1. Sc2MgAg3 (space group Cmmm): ML-r2SCAN reflectance (dip in reflectance) 39.2 %
2. Pd6AuZn2 (space group P42/mnm): ML-r2SCAN reflectance (dip in reflectance) 51.4 %
3. YScZnSnRhAu (space group P-4m2): ML-r2SCAN reflectance (dip in reflectance) 43.0 %
4. Ni2Al2Si (space group Pmmn): ML-r2SCAN reflectance (dip in reflectance) 39.4 %
5. Sr2Ba3Cl2 (space group C2/m): ML-r2SCAN reflectance (dip in reflectance) 29.3 %
6. Sc2NiRh3Ga2 (space group P3m1): ML-r2SCAN reflectance (dip in reflectance) 46.1 %
7. In2PbSbTe4 (space group P-3m1): ML-r²SCAN+rVV10 reflectance (dip in reflectance) 57.8 %
8. MnIr4Ga3 (space group I4/mmm): ML-r2SCAN reflectance (dip in reflectance) 44.9 %
9. RhGa2Al (space group Cmcm): ML-r2SCAN reflectance (dip in reflectance) 48.2 %
10. Ca2CuIn (space group I4/mmm): ML-r2SCAN reflectance (dip in reflectance) 40.7 %
11. Zr8Si2CI3 (space group P4mm): ML-r2SCAN reflectance (dip in reflectance) 39.0 %
12. Y3Zr3CoPt15Rh6 (space group P312): ML-r2SCAN reflectance (dip in reflectance) 52.7 %
13. Co6CuSiNiPd3 (space group F-43m): ML-r2SCAN reflectance (dip in reflectance) 55.7 %
14. InSbSe2 (space group C2/c): ML-r²SCAN+rVV10 reflectance (dip in reflectance) 43.2 %
15. SrRhAs2 (space group Imm2): ML-r2SCAN reflectance (dip in reflectance) 39.1 %
16. MgNbSn4 (space group I4/mcm): ML-r2SCAN reflectance (dip in reflectance) 48.9 %
17. Sr2GaAgRhO7 (space group I4/mmm): ML-r2SCAN reflectance (dip in reflectance) 19.4 %
18. Pd2GaTe (space group Pmc21): ML-r2SCAN reflectance (dip in reflectance) 47.5 %
19. IrB (space group Pnma): ML-r2SCAN reflectance (dip in reflectance) 47.7 %
20. Ba3CdSe2O9 (space group P-3m1): ML-r2SCAN reflectance (dip in reflectance) 6.1 %
21. Hf3ScIr6O (space group I4mm): ML-r2SCAN reflectance (dip in reflectance) 44.6 %
22. La2MnNi9 (space group P4/mmm): ML-r2SCAN reflectance (dip in reflectance) 52.4 %
23. Ni10Sn2IrPt3 (space group P6/mmm): ML-r2SCAN reflectance (dip in reflectance) 56.5 %
24. La3Rh7Ir2 (space group R-3m): ML-r2SCAN reflectance (dip in reflectance) 55.9 %
25. Sc3Zn3O (space group Fd-3m): ML-r2SCAN reflectance (dip in reflectance) 35.6 %
26. Ba12InGe3N2 (space group I4/mmm): ML-r2SCAN reflectance (dip in reflectance) 35.2 %
27. SmNbPO (space group P4/nmm): ML-r2SCAN reflectance (dip in reflectance) 31.6 %
28. Cs5PtRh4 (space group P4/mmm): ML-r2SCAN reflectance (dip in reflectance) 34.2 %
29. SbZrS2 (space group C2/c): ML-r2SCAN reflectance (dip in reflectance) 32.2 %
30. Ba4Al2O (space group I4/mmm): ML-r2SCAN reflectance (dip in reflectance) 35.6 %
31. TaAuSi (space group F-43m): ML-r2SCAN reflectance (dip in reflectance) 41.7 %
32. Sc3CGa (space group Pm-3m): ML-r2SCAN reflectance (dip in reflectance) 42.0 %